# Output of a DFT surrogate for known or invented materials

When OSe$_3$Sn$_2$Y$_6$ (Fmm2, orthorhombic) is calculated with ML-r²SCAN, the solar absorptance α$_s$ (opaque) is 58.7 %.
We ran ML-r²SCAN+rVV10 on AsLa$_4$NiS$_2$ (I4cm, tetragonal) and found that its solar absorptance α$_s$ (opaque) is 59.2 %.
When GePd$_3$Sb$_2$ (P4/mmm, tetragonal) is calculated with ML-r²SCAN, the solar absorptance α$_s$ (opaque) is 27.2 %.
When In$_3$Ir$_4$Zn (R$\bar{3}$m, rhombohedral) is calculated with ML-r²SCAN, the solar absorptance α$_s$ (opaque) is 44.7 %.
When In$_8$Mg$_3$ (C2/m, monoclinic) is calculated with ML-r²SCAN, the solar absorptance α$_s$ (opaque) is 9.9 %.
We ran ML-r²SCAN+rVV10 on GaTe3 (Cmcm) and found that its solar absorptance α$_s$ (opaque) is 36.1 %.
When Au$_5$Ba$_3$Mg (Pmmn, orthorhombic) is calculated with ML-r²SCAN, the solar absorptance α$_s$ (opaque) is 44.9 %.
When Cu$_2$LaSn$_4$Y$_2$ (C2/m, monoclinic) is calculated with ML-r²SCAN, the solar absorptance α$_s$ (opaque) is 47.7 %.